Crystal & Space group & Case & Method & Remark & Result \\
\hline
BiCu₃S₄ & I-42m & - & ML-r2SCAN meta-GGA & - & resistivity at 300 K 74 μΩ cm \\
AgAl3O5 & Pna21 & at 300 K & ML-r2SCAN meta-GGA & - & isotopically pure lattice thermal conductivity 2.64 W/(m K) \\
Sm₂Cu₂Cd & R-3 & - & ML-r2SCAN+rVV10 & - & energy of formation -0.25 eV per atom \\
Li₄CoN₂ & P-1 & - & ML-r2SCAN meta-GGA & - & shear modulus 32.6 GPa \\
MgZn₄Se₅ & I-4m2 & - & ML-HSE06 hybrid DFT & - & estimated band gap 2.57 eV \\
monolayer antimonene on Re(0001) & - & - & ML-r2SCAN+rVV10 with HSE06 band edges & this method failed a lab check & electron barrier 0.76 eV \\
CaS(100)/InTaO₄(110) interface & - & - & ML-r2SCAN+rVV10 with HSE06 band edges & - & valence offset (film less substrate) 2.14 eV \\
PtSn on β-Ga2O3(001) & - & - & ML-r2SCAN with HSE06 band edges & this method failed a lab check & electron barrier 1.05 eV \\
AgLaOS(001)/SrAu₂O₄(110) interface & - & - & ML-r2SCAN+rVV10 with HSE06 band edges & - & valence offset (film less substrate) 0.96 eV \\
amorphous Al44Ge32Se15Zn9 oxide & - & - & ML-r2SCAN+rVV10 & a learned potential made the glass & density 3.92 g/cm³ \\
stannite Cu₂CdSnTe₄ & - & Co on the Sn site (CoSn) & ML-HSE06 hybrid DFT & further charges may be stable & transition level above valence band (0/-1) 0.02 eV \\
ZnS0.3125Te0.6875/GaAs0.0625P0.9375 on GaAs(001) & - & - & ML-HSE06 + SOC & this method failed a lab check & hole barrier from the first layer into the second 0.25 eV \\
HgIn₄As₄Se & R3m & La on the Hg site (LaHg), growth conditions most conducive to defect formation & ML-r2SCAN+rVV10 with HSE06 band edges & further charges may be stable & formation energy with Fermi level in mid gap 1.27 eV \\
SrTiO₃/BiAlO₃ on MgTiO₃(001) & - & - & an ML model of a dielectric-dependent hybrid + SOC & this method failed a lab check & electron barrier from the first layer into the second -0.18 eV \\
Ba0.5Ca0.5Hf0.25Ti0.75O3/KTaO3 on NdGaO3(001) & - & - & an ML model of a dielectric-dependent hybrid + SOC & this method failed a lab check & electron barrier from the first layer into the second -0.07 eV \\
MgInAsPo & R3m & temperature: 300 & ML-r2SCAN+rVV10 & - & mean lattice thermal conductivity with one isotope of each element at 300 K by the Boltzmann equation in r2SCAN 7.3 W/(m K) \\